Values estimated by a neural network for real and hypothetical materials (not calculations).

ML-r²SCAN predicts that PdPt₂Au₉ (space group P4/mmm) has an imaginary part of the interband dielectric function at 3 eV of 10.
ML-HSE06 with spin–orbit coupling gives In₀.₃₇₅Ga₀.₆₂₅As₀.₁₈₇₅Sb₀.₈₁₂₅/InAs₁₋ₓSbₓ (x = 0.5) on In₀.₆₂₅Ga₀.₃₇₅Sb(001) a predicted band gap of InAs₀.₅Sb₀.₅ of 0.08 eV.
ML-r2SCAN+rVV10 predicts that amorphous La46S39Si15 oxide (remark: a learned potential made the glass) has an avg. CN of cations of 5.5.
ML-r²SCAN predicts that V₃Ni₂Si₃ (space group Cmcm) has a mean sound speed of 4.8 km s⁻¹.